Machine-learning estimates, not calculations

## Fd-3m MgCu2(110) on I-42d CdSnP2(110)
estimated r2SCAN+rVV10 results
remark: this method failed a lab check: work of separation
separation work: 2.04 J m-2

## NbP(101) (I4_1md)/ZrTe(10-11) (P-6m2)
estimated r2SCAN+rVV10 results
separation work: 3.06 J m-2

## Nb3Sn(110) (Pm-3n)/Cu2O(110) (Pn-3m)
estimated r2SCAN+rVV10 results
remark: this method failed a lab check: work of separation
separation work: 3.86 J m-2

## TiN(100) (Fm-3m)/WB2(0001) (P6_3/mmc)
estimated r2SCAN+rVV10 results
separation work: 3.03 J m-2

## P63/mmc V2AlC(0001) on P63mc CdBr2(0001) [4H polytype]
estimated r2SCAN+rVV10 results
remark: this method failed a lab check: work of separation
separation work: 1.28 J m-2

## P42/mnm ZnF2(100) on P21/c LaVO4(010)
estimated r2SCAN+rVV10 results
separation work: 0.77 J m-2

## P63/mmc AuSn(10-11) on Fm-3m SrSe(100)
estimated r2SCAN+rVV10 results
remark: this method failed a lab check: work of separation
separation work: 0.74 J m-2

## Pm-3m LaSn3(111) on Fm-3m CoSi2(111)
estimated r2SCAN+rVV10 results
separation work: 2.07 J m-2

## Cmc21 WP2(010) on P6222 NbGe2(10-11)
estimated r2SCAN+rVV10 results
separation work: 2.17 J m-2

## CdF2(111) (Fm-3m)/RbLuO2(10-14) (R-3m)
estimated r2SCAN+rVV10 results
separation work: 0.87 J m-2

## Im-3m K(111) on Fm-3m BaF2(111)
estimated r2SCAN+rVV10 results
remark: this method failed a lab check: work of separation
separation work: 0.27 J m-2

## BaI2(001) (Pnma)/MgMoO4(110) (C2/m)
estimated r2SCAN+rVV10 results
separation work: 0.29 J m-2

## ScSe(100) (Fm-3m)/FeNi(101) (P4/mmm)
estimated r2SCAN+rVV10 results
separation work: 1.91 J m-2

## LaYO3(001) (Pnma)/Sr2B2O5(001) (P2_1/c)
estimated r2SCAN+rVV10 results
separation work: 1.06 J m-2

## AlGaN2(010) (Pmc2_1) [wurtzite (10-10)]/LuVO4(110) (I4_1/amd)
estimated r2SCAN+rVV10 results
separation work: 1.32 J m-2

## Cmcm NbB(010) on Pm-3m Ni3Ge(100)
estimated r2SCAN+rVV10 results
separation work: 5.31 J m-2

## Nb4AlC3(0001) (P6_3/mmc)/Pb(100) (Fm-3m)
estimated r2SCAN+rVV10 results
separation work: 2.34 J m-2

## CsCuO(110) (Cmcm)/CdTe(110) (F-43m)
estimated r2SCAN+rVV10 results
separation work: 0.24 J m-2

## Fe(110) on TiO2(101) (anatase structure)
estimated r2SCAN+rVV10 results
remark: this method failed a lab check: a work of adhesion's change between two substrates
ideal work of separation (W_sep): 1.5 J m-2

## P42/mnm TaO2(100) on Imm2 Cu2SnTe3(101)
estimated r2SCAN+rVV10 results
separation work: 0.43 J m-2

## MoN(11-20) (P6_3mc)/LaPd3(111) (Pm-3m)
estimated r2SCAN+rVV10 results
separation work: 3.09 J m-2

## Y3Ge5(001) (Fdd2)/ZrIr3(100) (Pm-3m)
estimated r2SCAN+rVV10 results
separation work: 5.44 J m-2

## PtSi(100) (Pnma)/BiNbO4(010) (Pnna)
estimated r2SCAN+rVV10 results
remark: this method failed a lab check: work of separation
separation work: 1.63 J m-2

## LiBr(100) (Fm-3m)/SrZnF4(001) (I4_1/a)
estimated r2SCAN+rVV10 results
separation work: 0.86 J m-2

## Immm Nb3B4(001) on P-3m1 SnSe2(0001)
estimated r2SCAN+rVV10 results
remark: this method failed a lab check: work of separation
separation work: 3 J m-2

## Ce(111) on LiNbO3(11−20) (lithium niobate structure)
estimated r2SCAN+rVV10 results
remark: this method failed a lab check: a work of adhesion's change between two substrates
ideal work of separation (W_sep): 2.02 J m-2

## AcH2(111) (Fm-3m)/LaPd3(100) (Pm-3m)
estimated r2SCAN+rVV10 results
separation work: 2.72 J m-2

## Fm-3m Ag(100) on P42/mnm SnO2(100)
estimated r2SCAN+rVV10 results
remark: this method failed a lab check: work of separation
separation work: 0.94 J m-2

## P6/mmm TaB2(10-11) on Immm Nb3B4(001)
estimated r2SCAN+rVV10 results
separation work: 3.9 J m-2

## Ho2O3(110) (Ia-3)/YAlO3(001) (Pnma)
estimated r2SCAN+rVV10 results
separation work: 2.01 J m-2

## Cu(100) (Fm-3m)/YbIn(111) (Pm-3m)
estimated r2SCAN+rVV10 results
separation work: 2.54 J m-2

## Nb3B4(001) (Immm)/BaAu2P4(001) (Fddd)
estimated r2SCAN+rVV10 results
remark: this method failed a lab check: work of separation
separation work: 3.25 J m-2